Surrogate-model predictions

Formula, Symmetry, System, Method, Remark, Result
AlAs, F-43m, "F on As moving with a neighbouring V_As with charge -1, zinc-blende", ML-predicted HSE06, -, rate-limiting migration barrier 2.55 eV
silicon, -, "Mn atom at an interstitial site paired with an extra, interstitial Ni atom", ML-predicted HSE06, -, binding energy (positive if they attract) (between neutral defects) 0.34 eV
rutile SnO2, -, S on O's site next to interstitial Na, ML-estimated HSE06, -, reaction energy gain for S_O(+2) + Na_i(+1) → S_O–Na_i(+3) -0.45 eV
zinc-blende ZnS, F-43m, Br on S's site next to interstitial H, surrogate HSE06, -, binding energy (positive if they attract) (Br_S(+1) + H_i(-1) → Br_S–H_i(0)) 0.96 eV
monoclinic HfO2, -, complex of a single Cd atom replacing Hf and an extra Li atom between lattice sites at nearest-neighbour separation, ML-predicted HSE06, shallow levels aren't counted, transition level above valence band (0/-1) 0.85 eV
CdTe, -, "Ti atom at an interstitial site, q = +4, zinc-blende", ML-r2SCAN, -, activation energy for migration 1.34 eV
rock-salt TiC, -, As_Ti with a neighbouring V_Ti, surrogate r2SCAN, -, activation energy for migration 4.87 eV
zinc-blende InP, F-43m, P atom occupying an In site next to a W atom occupying an In site, surrogate HSE06, shallow levels aren't counted, location of ε(+2/+1) above the valence band edge 0.82 eV
4H-SiC, -, complex of N substituting for C and Ca substituting for C at nearest-neighbour separation, surrogate HSE06, shallow levels aren't counted, (0/-1) level measured from the valence band maximum 1.76 eV
SiO2, P3221, "Ga atom at an interstitial site carrying total charge +3, α-quartz", estimated r2SCAN, -, activation energy for migration 0.18 eV
MgO, Fm-3m, first-neighbour pair formed by substitutional B on the Mg site and an extra Mn atom between lattice sites, surrogate HSE06, shallow levels aren't counted, thermodynamic -1/-2 level above the valence band 6.22 eV
Y3Al5O12, Ia-3d, "interstitial Sn diffusion, garnet, charge 0", surrogate r2SCAN, -, migration barrier 0.68 eV
rutile TiO2, -, Fe-on-Ti substitution next to the Ga-on-Ti substitution, ML-estimated HSE06, shallow levels aren't counted, position of the +2/+1 level above the VBM 0.22 eV
C, Fd-3m, S_C-K_i pair, estimated HSE06, shallow levels aren't counted, +1/0 thermodynamic level (from VBM) 3.54 eV
bixbyite In2O3, Ia-3, interstitial F adjacent to interstitial Cu, estimated HSE06, -, Fermi-level-dependent binding energy at the host's own trapped hole's level 0.35 eV
wurtzite AlN, P63mc, first-neighbour pair formed by a vacancy left by a missing Al atom and As at a site normally held by N, ML-HSE06, shallow levels aren't counted, ε(+3/+2) above the valence band maximum 1.22 eV